Estimates, from a fitted model

Columns: ML-estimated band gap [eV]; ML-estimated static dielectric constant ε(0); ML-estimated average atomic volume [Å³]; ML-estimated heat conductivity [W/m·K]; ML-estimated formation energy [eV per atom]
AgBr0.9Cl0.1, 2.55, 12.0, 24, 0.57, -0.51
Cs2Te0.8As0.2, 2.03, 8.7, 49, 0.490, -1.0
CsCuInTe3, 0.94, 11.3, 35, 0.64, -0.62
Rb0.0033K0.1067H0.15MnO2.05 (space group No. 87), 1.26, 14.4, 11.0, 3.57, -1.9
TlAgIrSe3, 0.42, 19.9, 23, 0.59, -0.31
Tl6Cu(WO5)2, 2.21, 19.0, 18.2, 1.01, -1.4
Na2Bi8S13, 0.97, 73, 25, 0.73, -0.47
KV2N3O13, 2.62, 7.3, 13.5, 1.59, -1.1
Na2In2CoSO8, 3.01, 9.4, 12.4, 1.92, -1.8
Sr2PdGe2O8, 2.60, 9.2, 14.6, 2.43, -2.2
Hg0.83Zn0.17S, 1.18, 18.2, 24, 0.82, -0.36
ZnLiB2.55In0.45S6, 3.24, 7.7, 19.3, 2.44, -0.76
In2S2.85Se0.15 (space group No. 141), 2.14, 17.0, 23, 1.76, -0.73
BaHfIn2S6 (space group No. 146), 1.95, 24.3, 24, 0.76, -1.4
Ag3PS3, 2.38, 14.7, 21, 0.370, -0.23
Ge(PbSe2)2, 1.14, 40.3, 28, 0.475, -0.43
CsCd0.8Hg0.2Cl3, 4.01, 10.1, 30, 0.82, -1.7
Sm0.06Y0.94SbPt, 0.19, 18.6, 23, 2.06, -1.3
BaPrAgS3 (space group No. 62), 2.43, 14.8, 25, 0.96, -1.9
P2Pd3O8, 2.44, 5.7, 13.4, 6.8, -1.6
Y2SeO2, 3.69, 13.0, 17.1, 8.2, -3.6
RbAgBr2, 3.46, 8.0, 31, 0.51, -1.3
CuGeSe2, 1.25, 13.3, 22, 3.12, -0.31
Sm2.7Gd0.3BS3O3, 2.60, 17.2, 17.2, 1.71, -2.9
CaZnSb2 (space group No. 129), 0.38, 22.7, 26, 1.59, -0.61
Ho5GaSe9, 1.87, 15.4, 25, 0.98, -1.9
La0.44Y0.56H3, 2.27, 20.8, 10.3, 3.81, -0.62
YFe2BiO6 (space group No. 62), 1.80, 38.6, 12.0, 2.90, -2.2
Eu2MnSi2Se6O, 2.23, 10.1, 25, 1.14, -1.5
Ba2Mg2SnP4, 1.17, 16.7, 26, 1.49, -0.9
EuHgSiS4, 2.47, 12.1, 24, 1.05, -1.2
Lu0.89Pr0.11PO4, 8.39, 8.4, 11.8, 6.2, -3.4